| crystal | space group | theory | optical reflectivity at photon energies below Eg |
|---|---|---|---|
| AgLaBaSeO2 | Cmcm | ML-HSE06 | 0.146 |
| Cr2AlBiS6 | P21/m | ML-r²SCAN and PBEsol+U | 0.268 |
| CdCaK2As2 | P-4m2 | ML-r²SCAN and r²SCAN+rVV10 | 0.200 |
| Sr2BeSi2O7 | P-421m | ML-r²SCAN | 0.0644 |
| U3P2Br3NO12 | Cmcm | ML-r²SCAN+U and HSE06 | 0.091 |
| RhSnCa3O6 | C2/c | ML-PBEsol+U | 0.157 |
| TaLi2KSe4 | Ama2 | ML-HSE06 | 0.112 |
| RaZn2Si2O7 | Cmcm | ML-r²SCAN | 0.068 |